Approximate values: calculated results with some random noise added.

The approximate r2SCAN+rVV10 with HSE06 band edges functional places the CBO (antimonene relative to MoS2) for antimonene/MoS2 bilayer at 0.5 eV.
We report the approximate r2SCAN+rVV10 with HSE06 band edges CBO (WTeSe relative to ZrSe2) for WTeSe/ZrSe2 bilayer as 0.93 eV.
Based on approximate r2SCAN+rVV10 with HSE06 band edges, the CBO (In2Se3-up relative to SnSe) for In2Se3-up/SnSe bilayer (remark: unreliable, as it has next to no gap) is estimated at -1.3 eV.
The CBO (PtSeTe relative to WTeSe) for PtSeTe/WTeSe bilayer, according to approximate r2SCAN+rVV10 with HSE06 band edges, is 0.03 eV.
The value we adopt for the approximate r2SCAN+rVV10 with HSE06 band edges CBO (PdS2 relative to PtS2) of PdS2 on PtS2 is about 0.4 eV.
